Surrogate-model predictions

compound & theory & remark & work of separation [J/m2] \\
\hline
film of Pb (111) on Ti-terminated Ti$_{2}$SnC (0001) & ML-estimated r2SCAN+rVV10 & this method has passed no lab check, and failed one on pairs that react & 2.6 \\
CsCl (110) on a Mg$_{2}$Sn (111) substrate & ML-estimated r2SCAN+rVV10 & - & 0.5 \\
HfW$_{2}$ (110) on a Ho (10$\bar{1}$0) substrate & ML-estimated r2SCAN+rVV10 & - & 3.8 \\
Ti$_{2}$InN (0001) on an Al (110) substrate & ML-estimated r2SCAN+rVV10 & - & 3.7 \\
VP (10$\bar{1}$0) on a hexagonal CdS (11$\bar{2}$0) substrate & ML-estimated r2SCAN+rVV10 & this method failed a lab check: work of separation & 0.6 \\
P63/mmc Ru(0001) on Fm-3m ThSe(100) & ML-estimated r2SCAN+rVV10 & - & 2.7 \\
Na$_{2}$Te (110) on a HfSiO$_{4}$ (101) substrate & ML-estimated r2SCAN+rVV10 & - & 1.1 \\
Mo$_{2}$GaC (0001) on a Ta$_{2}$C (10$\bar{1}$0) substrate & ML-estimated r2SCAN+rVV10 & - & 6 \\
ZrW$_{2}$ (111) on a cubic HfO$_{2}$ (111) substrate & ML-estimated r2SCAN+rVV10 & this method failed a lab check: work of separation & 2 \\
Pnma FeB(001) on Fm-3m NaCl(100) & ML-estimated r2SCAN+rVV10 & this method failed a lab check: work of separation & 0.4 \\
MoP (0001) on a LaRu$_{2}$ (100) substrate & ML-estimated r2SCAN+rVV10 & - & 4.1 \\
Fm-3m Ca(111) on Pmmn Cu3Al(100) & ML-estimated r2SCAN+rVV10 & - & 2.1 \\
K(110) on B-ended TaB2(0001) (aluminium diboride structure) & ML-estimated r2SCAN+rVV10 & this method has passed no lab check, and failed one on pairs that react & 1.4 \\
Al(111) on MoB(112) (α-MoB structure) & ML-estimated r2SCAN+rVV10 & this method has passed no lab check, and failed one on pairs that react & 3.1 \\
film of CoAl (110) on LaScO$_{3}$ (010) & ML-estimated r2SCAN+rVV10 & this method failed a lab check: a work of adhesion's change between two substrates & 1.4 \\
Ti$_{3}$O (0001) on a Mo (111) substrate & ML-estimated r2SCAN+rVV10 & - & 4.8 \\
Ba$_{3}$SnO (111) on a SrTl (100) substrate & ML-estimated r2SCAN+rVV10 & - & 1.4 \\
Ti$_{4}$O$_{5}$ (001) on a RbBr (100) substrate & ML-estimated r2SCAN+rVV10 & this method failed a lab check: work of separation & 0.6 \\
PtSi (101) on a Ti$_{5}$Si$_{3}$ (10$\bar{1}$1) substrate & ML-estimated r2SCAN+rVV10 & - & 3.8 \\
CuMnAs (100) on an Al (111) substrate & ML-estimated r2SCAN+rVV10 & - & 2.1 \\
film of V (110) on V-terminated VB$_{2}$ (0001) & ML-estimated r2SCAN+rVV10 & this method has passed no lab check, and failed one on pairs that react & 5.5 \\
Pm-3m PdCu3(111) on Fm-3m Co2FeAl(111) & ML-estimated r2SCAN+rVV10 & - & 3.2 \\
Ni (111) on a SnO$_{2}$ (110) substrate & ML-estimated r2SCAN+rVV10 & this method failed a lab check: work of separation & 1.7 \\
film of CuPd (110) on WO$_{3}$ ($\bar{1}$01) & ML-estimated r2SCAN+rVV10 & this method failed a lab check: a work of adhesion's change between two substrates & 0.7 \\
P4/nmm SmSF(001) on P-4m2 InGaSb2(001) [zincblende (100)] & ML-estimated r2SCAN+rVV10 & - & 0.4 \\
Au(001) on HfC(001) (rock salt structure) & ML-estimated r2SCAN+rVV10 & this method has passed no lab check, and failed one on pairs that react & 2 \\
TiRu (110) on a BaAg$_{2}$ (011) substrate & ML-estimated r2SCAN+rVV10 & - & 2 \\
V$_{3}$Si (110) on a Ta$_{2}$AlC (0001) substrate & ML-estimated r2SCAN+rVV10 & - & 4.9 \\
I4/mmm MoSi2(001) on Fd-3m Pd13Te3(100) & ML-estimated r2SCAN+rVV10 & - & 3.9 \\
P63/mcm Hf5Si3(10-10) on C2/m Ni3Sn4(100) & ML-estimated r2SCAN+rVV10 & - & 4 \\
Fd-3m LaRu2(111) on P63mc AlN(0001)A & ML-estimated r2SCAN+rVV10 & this method failed a lab check: work of separation & 3.4 \\
BaBiO$_{3}$ (010) on a c-BN (110) substrate & ML-estimated r2SCAN+rVV10 & - & 2 \\